# ML estimates for real and hypothetical materials

crystal; symmetry; system; method; remark; result
ordered Sc₀.₂₅Ga₀.₇₅N; Cm; interstitial N (Nᵢ), optimal growth conditions for forming the defect; ML-r²SCAN with HSE06 band edges; further charges may be stable; formation energy ΔEf with the Fermi level at the center of the bandgap 4.14 eV
Mg₂Ti₂N; P3̄m1; -; ML-r2SCAN meta-GGA; -; bulk resistivity at room temperature 19.0 μΩ cm
amorphous Co93B4Ta3; -; -; ML-r2SCAN meta-GGA; a learned potential made the glass; formation energy E_f 0.09 eV atom⁻¹
2L-WFeBr₅; -; -; ML-r²SCAN+rVV10; this method failed a lab check; energy per unit area required to separate the layers 0.217 J/m²